Values estimated by a neural network for known or invented materials.

NaErMo2O8 (space group R3)
functional: ML-DFT-r2SCAN
hole mass: 5 m0